# Machine-learning estimates for known or invented materials (not simulated directly)

[ML-DFT (r2SCAN)] LaRh in contact with ZrO2, with 7 O/nm² at the interface (remark: a learned potential made the glass): unrelaxed work of separation = 3.51 J m-2
[ML-DFT (r2SCAN)] ScNi2As in Fm-3m: bulk modulus B0 = 148 GPa
[ML-DFT (r2SCAN)] NaLiGa2Si16W6N32 in P4/nmm: estimated band-gap energy = 0.90 eV
[ML-r2SCAN+rVV10] BaF2 (110) (Fm-3m) deposited on SnO (001) (P4/nmm) (remark: this method failed a lab check): interfacial work of separation = 0.21 J m-2
[ML-HSE06 + spin-orbit coupling] interface of ZnSe with In0.1875Ga0.8125As0.625P0.375 on GaP0.9375Sb0.0625(110) (remark: this method failed a lab check): CBM of the second layer relative to the first layer = -0.11 eV
[ML-r2SCANh] ZnOs3O7 in R3 (remark: without LO-TO splitting): highest optical phonon frequency at Γ = 750 cm⁻¹
[ML-DFT (r2SCAN)] PbGa2Al2O7 in C2/c, at 300 K: isotopically pure κph = 2.80 W/mK
[ML-r2SCAN+rVV10 with HSE06 band edges] single-layer ZrS3 contacted by Mg (0001) (remark: this method failed a lab check): Ec − EF at the interface = 0.01 eV
[ML-DFT (r2SCAN)] amorphous Si69Mg23Ta8 oxide (remark: a learned potential made the glass): estimated electronic band gap taking tail states into account = 4.10 eV
[ML-r2SCAN+rVV10] Na3Sr3GaAs4 in P63mc, temperature: 300: direction-averaged phonon thermal conductivity of the isotopically pure crystal at room temperature from the Boltzmann transport equation with r2SCAN = 1.24 W/mK
[ML-DFT (r2SCAN)] VN on AlGaN2(0001): interfacial energy σ = 0.99 J m-2
[ML-DD-r2SCANH with spin-orbit coupling] C7H6BNO2 in P21/c: estimated band-gap energy = 5.19 eV
[ML-r2SCAN with hybrid band edges] GaN/La2Be2O5 interface (remark: a learned potential made the glass; this method failed a lab check): conduction-edge offset (insulator minus the semiconductor) = 1.91 eV
[ML-DFT (r2SCAN)] Ca4Cu3SnO9 in Pm-3n, at 300 K: isotopically pure κph = 4.4 W/mK
[ML-HSE06 + spin-orbit coupling] interface of In0.5625Ga0.4375As0.5625P0.4375 with In0.875Ga0.125As on In0.125Al0.875Sb(001) (remark: this method failed a lab check): VBM of the first layer relative to the second layer = 0.04 eV
[ML-vdW-DF3-opt2] LiCaN in R3m: E_f = -0.68 eV atom⁻¹